Estimated by a model fitted to DFT

Formula; Method; Remark; Work of separation [J/m²]
Ru(0001) on Si3N4(10−10) (α-silicon nitride structure); surrogate r²SCAN+rVV10; this method failed its lab check; 2.8